# Properties predicted by machine learning for known or invented materials (not calculations)

- orthorhombic GaMgCsO3 [Cmc21, orthorhombic]: an ML model of a calculation of effective masses (r2SCAN on HSE06's structure, without spin-orbit coupling) average hole effective mass 5.2 mₑ
- monoclinic Ga3AlBe12Te12As4 [P21, monoclinic]: ML-DFT (r2SCAN) hole effective mass m_h* 0.45 mₑ
- orthorhombic SrIn2S4 (strontium indium sulfide) [Cccm, orthorhombic]: ML-r2SCAN+rVV10 hole effective mass m_h* 1.07 mₑ
- monoclinic SnPtBr3 [C2/m, monoclinic]: ML-r2SCAN+rVV10 hole effective mass m_h* 1.33 mₑ
- NaCuH3 [P31]: ML-DFT (r2SCAN) hole effective mass m_h* 1.09 mₑ
- Li7Ti7Nb5O30 [P3]: ML-r2SCAN+rVV10 hole effective mass m_h* 5.4 mₑ
- tetragonal Ti3Zn4O10 [I4/mmm, tetragonal]: ML-r2SCAN, without spin-orbit coupling, averaged at 300 K, over all directions average hole effective mass 1.86 mₑ
- orthorhombic HfScLiS4 [Imma, orthorhombic]: ML-r2SCAN+rVV10 hole effective mass m_h* 0.87 mₑ
- triclinic NbSnF6 [P-1, triclinic]: ML-r2SCAN+rVV10 hole effective mass m_h* 10.8 mₑ
- orthorhombic Bi2CO4Te [Pbcm, orthorhombic]: ML-DFT (r2SCAN) hole effective mass m_h* 0.77 mₑ
- triclinic C14H19NO5 [P-1, triclinic]: ML-r2SCAN+rVV10 hole effective mass m_h* 10.7 mₑ
- monoclinic H6C6Se2SBrCl [P21/c, monoclinic]: ML-r2SCAN+rVV10 hole effective mass m_h* 3.6 mₑ
- orthorhombic K3Cs9Fr4Cl16 [Cmmm, orthorhombic]: ML-r2SCAN+rVV10 hole effective mass m_h* 3.9 mₑ
- trigonal RbK3Te2O6 [P-3, trigonal]: ML-DFT (r2SCAN) hole effective mass m_h* 5.0 mₑ
- trigonal Fr3BiP2O8 [P-3m1, trigonal]: ML-DFT (r2SCAN) hole effective mass m_h* 2.83 mₑ
- tetragonal Ca2Cs7H11 [I4/mmm, tetragonal]: ML-r2SCAN+rVV10 hole effective mass m_h* 1.19 mₑ